Approximate values from a learned model for real and hypothetical materials

Calculations on a Ba antisite on the Au site (BaAu) in BaAu$_{2}$O$_{4}$ (#88) with ML-HSE06 (remark: further charges may be stable) yield an acceptor ionization energy (0/−1) of 1.02 eV.
With ML-r2SCAN with HSE06 band edges, we obtain for Co on Al's site in Ca3Al2Si3O12 (Ia-3d) (remark: further charges may be stable) an acceptor ionization energy (0/−1) of 3.32 eV.
Calculations on Mg on Al's site in In3AlN4 (Pm) with ML-r2SCAN with HSE06 band edges (remark: further charges may be stable) yield an acceptor ionization energy (0/−1) of 0.14 eV.
Calculations on a Li atom occupying a Zn lattice site (LiZn) in ZnS (#216) with ML-HSE06 (remark: further charges may be stable) yield an acceptor ionization energy (0/−1) of 0.18 eV.
With ML-HSE06, we obtain for N on O's site in MgSeO4 (Cmcm) (remark: further charges may be stable) an acceptor ionization energy (0/−1) of 2.90 eV.
Calculations on Te on Br's site in NH4FeBr3 (P1) with ML-HSE06 (remark: further charges may be stable) yield an acceptor ionization energy (0/−1) of 1.74 eV.
Calculations on a native Cl interstitial (Cl$_{i}$) in CsCaCl$_{3}$ (#194) with ML-DD-RSH-CAM (remark: further charges may be stable) yield an acceptor ionization energy (0/−1) of 3.42 eV.
Calculations on a Cr atom occupying an In lattice site (CrIn) in HgIn$_{4}$As$_{4}$Se (#160) with ML-r2SCAN+rVV10 with HSE06 band edges (remark: further charges may be stable) yield an acceptor ionization energy (0/−1) of 0.40 eV.
Calculations on a Mn atom occupying a Zn lattice site (MnZn) in ordered Cd$_{0.5}$Zn$_{0.5}$S (#33) with ML-r2SCAN with HSE06 band edges (remark: further charges may be stable) yield an acceptor ionization energy (0/−1) of 3.12 eV.
Calculations on Sr on P's site in Fr6Cs2Ba3SrP8O24 (R-3m) with ML-DD-RSH-CAM (remark: further charges may be stable) yield an acceptor ionization energy (0/−1) of 3.27 eV.
With ML-r2SCAN with HSE06 band edges, we obtain for P on Al's site in Cu2Al2TeSe3 (C2) (remark: further charges may be stable) an acceptor ionization energy (0/−1) of 1.56 eV.
Calculations on Np vacancy in Na5NpO6 (C2/m) with ML-r2SCAN with HSE06 band edges (remark: further charges may be stable) yield an acceptor ionization energy (0/−1) of 1.98 eV.
Calculations on Cu on Ge's site in Cu2GeS3 (Cc) with ML-r2SCAN with HSE06 band edges (remark: further charges may be stable) yield an acceptor ionization energy (0/−1) of 0.28 eV.
Calculations on a Ge atom occupying a Sb lattice site (GeSb) in PtSiSb (#61) with ML-r2SCAN with HSE06 band edges (remark: further charges may be stable) yield an acceptor ionization energy (0/−1) of 0.00 eV.
Calculations on a vacant potassium site in K₂Ca₂USe₆ (C2/m, #12) with ML-r2SCAN+rVV10 with HSE06 band edges (remark: further charges may be stable) yield an acceptor ionization energy (0/−1) of 0.49 eV.
Calculations on a N atom occupying an O lattice site (NO) in CaSiO$_{3}$ (#14) with ML-r2SCAN with HSE06 band edges (remark: further charges may be stable) yield an acceptor ionization energy (0/−1) of 2.80 eV.
With ML-DD-RSH-CAM, we obtain for an In atom occupying a Ti lattice site (InTi) in Ba$_{2}$Ti$_{4}$O$_{9}$F$_{2}$ (#12) (remark: further charges may be stable) an acceptor ionization energy (0/−1) of 1.84 eV.
With ML-HSE06, we obtain for Si on P's site in Al5P3Te3 (Cc) (remark: further charges may be stable) an acceptor ionization energy (0/−1) of 0.26 eV.
With ML-HSE06, we obtain for Li on Mg's site in Sr3MgPtO6 (R-3c) (remark: further charges may be stable) an acceptor ionization energy (0/−1) of 0.66 eV.
Calculations on Ca on Er's site in CsErCdTe3 (Cmcm) with ML-DD-RSH-CAM (remark: further charges may be stable; 4f levels left out) yield an acceptor ionization energy (0/−1) of 0.21 eV.
Calculations on a Sc atom occupying a Hf lattice site (ScHf) in HfO$_{2}$ (#14) with ML-r2SCAN (remark: further charges may be stable) yield an acceptor ionization energy (0/−1) of 0.70 eV.
Calculations on a Ge atom occupying a B lattice site (GeB) in B$_{2}$CF$_{2}$ (#164) with ML-HSE06 (remark: further charges may be stable) yield an acceptor ionization energy (0/−1) of 2.50 eV.
Calculations on a Sn atom occupying a H lattice site (SnH) in C$_{3}$H$_{9}$N$_{9}$O (#4) with ML-r2SCAN with HSE06 band edges (remark: further charges may be stable) yield an acceptor ionization energy (0/−1) of 3.08 eV.
With ML-r2SCAN with HSE06 band edges, we obtain for a F atom occupying an O lattice site (FO) in Li$_{2}$O$_{2}$ (#189) (remark: further charges may be stable) an acceptor ionization energy (0/−1) of 1.59 eV.
With ML-r2SCAN+rVV10 with HSE06 band edges, we obtain for the H interstitial (H$_{i}$) in CsIn$_{7}$Bi$_{16}$S$_{28}$Cl$_{14}$ (#2) (remark: further charges may be stable) an acceptor ionization energy (0/−1) of 2.03 eV.
Calculations on Ga on Gd's site in Sr3Gd4O9 (R3) with ML-r2SCAN with HSE06 band edges (remark: further charges may be stable) yield an acceptor ionization energy (0/−1) of 4.29 eV.
Calculations on a Sn vacancy (VSn) in Nb$_{2}$RuPtSn$_{2}$ (#122) with ML-r2SCAN with HSE06 band edges (remark: further charges may be stable) yield an acceptor ionization energy (0/−1) of 0.61 eV.
Calculations on a Se vacancy (VSe) in Nb$_{3}$P$_{2}$Se$_{5}$ (#217) with ML-r2SCAN with HSE06 band edges (remark: further charges may be stable) yield an acceptor ionization energy (0/−1) of 0.80 eV.
Calculations on nitrogen at the sulfur position in Rb₂SrZrS₅ (P-1, #2) with ML-r2SCAN with HSE06 band edges (remark: further charges may be stable) yield an acceptor ionization energy (0/−1) of 1.60 eV.
Calculations on Mg on Ga's site in GaAlSb2 (P-4m2) with ML-r2SCAN+rVV10 with HSE06 band edges (remark: further charges may be stable) yield an acceptor ionization energy (0/−1) of 0.01 eV.
Calculations on a Bi vacancy (VBi) in Bi$_{2}$O$_{3}$ (#206) with ML-HSE06 (remark: further charges may be stable) yield an acceptor ionization energy (0/−1) of 0.93 eV.